Machine-learning estimates, not calculations

corundum-type In<sub>2</sub>O<sub>3</sub>(0001)/CoAl(110) interface
functional: ML-r2SCAN+rVV10
remark: this method failed a lab check: a work of adhesion's change between two substrates
ideal work of separation (W<sub>sep</sub>): 1.76 J m-2

Nb<sub>2</sub>O<sub>5</sub>(100)/Ni(001) interface
functional: ML-r2SCAN+rVV10
remark: this method failed a lab check: a work of adhesion's change between two substrates
ideal work of separation (W<sub>sep</sub>): 1.55 J m-2